formula  symmetry  functional  elastic constant (C11) [GPa]
Bi2Re6S2O14F15  P1  ML-r2SCAN+rVV10  53
C16H14IIr3Ni2  P1  ML-r2SCAN+rVV10  56
GaCu2Sb3  Cc  ML-r2SCAN meta-GGA  96
Co14Mn5La7P18  Immm  ML-r2SCAN meta-GGA  231
Cr4AlC2S  P-6m2  ML-r2SCAN meta-GGA  267
ScSn6Al5  Immm  ML-r2SCAN meta-GGA  90
Ba3Sb2P  P-62m  ML-r2SCAN+rVV10 and r2SCAN  56
N2H7Zn4V3O12  P-1  ML-r2SCAN meta-GGA  94